Estimated by a model fitted to DFT

surrogate hybrid DFT (HSE06) predicts that an interstitial chlorine atom paired with antimony incorporated on the gallium sublattice in monoclinic Ga₂O₃ has a binding energy Eb (positive if bound) for EF = Ev + Eg/2 of -0.7 eV.
surrogate hybrid DFT (HSE06) predicts that an interstitial copper atom paired with lanthanum incorporated on the aluminum sublattice in alpha-Al₂O₃ (space group R-3c, rhombohedral) has a binding energy Eb (positive if bound) for La_Al[0] + Cuᵢ[2+] -> (La_Al-Cuᵢ)[2+] of 0.35 eV.
ML-estimated hybrid DFT (HSE06) gives interstitial tin diffusion in zinc-blende CdTe (space group F-43m, cubic) (q=+2) a migration barrier of 0.96 eV.
surrogate hybrid DFT (HSE06) predicts that an interstitial lithium atom paired with tungsten incorporated on the hafnium sublattice in baddeleyite-type HfO₂ (remark: shallow levels aren't counted) has a (2+/3+) defect level above the top of the valence band of 2.63 eV.
ML-estimated hybrid DFT (HSE06) gives an interstitial nickel atom paired with silicon incorporated on the tin sublattice in rutile SnO₂ a binding energy Eb (positive if bound) for Si_Sn[0] + Niᵢ[+] -> (Si_Sn-Niᵢ)[+] of 0.66 eV.
estimated hybrid DFT (HSE06) gives a substitutional tellurium atom paired with a substitutional arsenic atom in cubic diamond (C) (remark: shallow levels aren't counted) a (+/3+) defect level above the top of the valence band of 1.46 eV.
estimated hybrid DFT (HSE06) predicts that an interstitial beryllium atom paired with indium incorporated on the hafnium sublattice in HfZrO₄ (space group Pc, monoclinic) (an ordered alloy) (remark: shallow levels aren't counted) has a (+/2+) defect level above the top of the valence band of 0.33 eV.
ML-predicted hybrid DFT (HSE06) predicts that As on N's site next to W on Ga's site in wurtzite GaN (space group P63mc) has a binding energy Eb (positive if bound) for As_N[0] + W_Ga[2+] -> (As_N-W_Ga)[2+] of 0.43 eV.
ML-hybrid DFT (HSE06) gives an interstitial iron atom paired with barium incorporated on the silicon sublattice in sinoite (Si₂N₂O) (remark: shallow levels aren't counted) a (+/2+) defect level above the top of the valence band of 0.21 eV.
ML-estimated hybrid DFT (HSE06) predicts that an interstitial chlorine atom paired with tellurium incorporated on the phosphorus sublattice in zinc-blende GaP has a binding energy Eb (positive if bound) for neutral defects of 1.61 eV.
estimated hybrid DFT (HSE06) predicts that an interstitial hydrogen atom paired with a substitutional selenium atom in α-Ge has a binding energy Eb (positive if bound) for neutral defects of 1.91 eV.
estimated hybrid DFT (HSE06) predicts that an interstitial nitrogen atom paired with antimony incorporated on the zirconium sublattice in monoclinic ZrO₂ (space group P2₁/c, monoclinic) has a binding energy Eb (positive if bound) for Sb_Zr[+] + Nᵢ[+] -> (Sb_Zr-Nᵢ)[2+] of 0.07 eV.
surrogate hybrid DFT (HSE06) gives a strontium monovacancy paired with calcium incorporated on the titanium sublattice in tetragonal SrTiO₃ (remark: shallow levels aren't counted) a (4−/2−) defect level above the top of the valence band of 1.25 eV.
surrogate DFT (r2SCAN) predicts that interstitial manganese diffusion in rock-salt MgO (space group Fm-3m, cubic) (q=+1) has a migration barrier of 0.39 eV.
ML-DFT (r2SCAN) gives interstitial lutetium diffusion in 4H-SiC (space group P6₃mc, hexagonal) (q=+3) a migration barrier of 2.35 eV.
ML-estimated DFT (r2SCAN) predicts that interstitial carbon diffusion in zircon-type ZrSiO₄ (space group I4₁/amd, tetragonal) (q=-2) has a migration barrier of 1.23 eV.